amorphous Y₂O₃–ZrO₂–HfO₂ (46 mol% Y₂O₃, 33.6 mol% ZrO₂, 20.4 mol% HfO₂)
functional: ML-r2SCAN+rVV10
remark: a learned potential made the glass
density: 5.85 g cm⁻³